Surrogate-model predictions

* beta-Ga2O3 in C2/m, C on Ga's site next to interstitial C: ML-estimated HSE binding energy (energy cost of separating the pair) for (C$_\text{Ga}$-C$_\text{i}$) (q = -1) from C$_\text{Ga}$ (q = +1) + C$_\text{i}$ (q = 0) + 2 e⁻ 2.89 eV
* alpha-GaN, fluorine–beryllium defect pair (F$_\text{N}$–Be$_\text{i}$): surrogate HSE binding energy (energy cost of separating the pair) for E$_{F}$ at the CBM 1.22 eV